Estimates, from a fitted model

For each compound: ML-estimated band gap [eV]; ML-estimated elastic modulus E [gigapascals]
Ru₂C₆SO₆ = 3.25 24.1
K1.6Tl0.4Hg3Sn2S8 = 2.31 30.4
Mo₀.₀₈W₀.₉₂Se₂ = 1.59 89
Nd₂CrO₆ = 2.35 108
Ga₀.₁₈La₂.₈₂WCl₃O₆ = 3.73 109
Na3In2Ga5Ge7S26 = 2.97 41.5
PrZn₃N₃ = 1.49 191
Hg₂ZnO₃ = 2.15 52
AgBiP1.2As0.8S6 = 1.63 43.8
Mg₃Sb₀.₅₃Bi₁.₄₇ [No. 164] = 0.14 36.7
CaBa₃Ti₃.₉₂C₀.₀₈O₁₂ = 3.39 188
AgAsPbSe₃ = 1.28 35.1
Ag₃AlP₁.₉₄As₀.₀₆ = 0.91 76
MoSe₁.₄Te₀.₆ = 1.36 80
Cs3Bi1.05Sb0.95Br9 [P-3m1] = 2.40 18.5
Ba3Bi4Se9 = 0.66 55
Tb₈In₂S₁₅ = 2.15 89
CsPr2NbO6 [C2/m] = 4.06 109
La₆TiSe₁₀S = 1.05 76
RbNdAs4O12 = 4.47 79
ZnTe₀.₂₈Se₀.₇₂ = 2.30 72
La0.97Tb0.03CoO3 = 0.47 186
Cd₃Si₃B₂O₁₂ = 5.12 162
CuZn₂GaSe₄ = 1.78 77